Predictions of a model fitted to DFT for known or invented materials:

ML-HSE run on K2HgTe2 (Ibam) finished: estimated band gap Eg = 1.88 eV
ML-r²SCAN run on tetragonal ordered Mg0.5Zn0.5Au (P4/mmm), Au–Zn exchange defect, charge: 0 finished: energy required to interchange two atoms on nearby lattice sites = 0.26 eV
ML-r²SCAN run on monoclinic BiLaO6Sr2 (P21/c), neutral Bi-site vacancy (VBi), Bi-rich finished: E_form = 8.75 eV
ML-HSE06+SOC run on Si0.90625Ge0.09375/Al0.4375Ga0.5625As interface (substrate: ZnSe(001)) (remark: this method failed a lab check) finished: valence band offset Ev(Si0.90625Ge0.09375) − Ev(Al0.4375Ga0.5625As) = 0.21 eV